Properties predicted by machine learning:

Calculations on FrAgThS3 (Cmcm) with ML-r²SCAN+rVV10 yield an elastic shear modulus of 19.0 GPa.
With ML-DFT (r2SCAN), we obtain for AgErFe (P-62m, hexagonal) an elastic shear modulus of 30.4 GPa.
With ML-r²SCAN+U+rVV10, we obtain for NiO2Pd (Pmna, orthorhombic) an elastic shear modulus of 43.9 GPa.
Calculations on Mo2O7Sr (Imma, orthorhombic) with ML-DFT (r2SCAN) yield an elastic shear modulus of 34.6 GPa.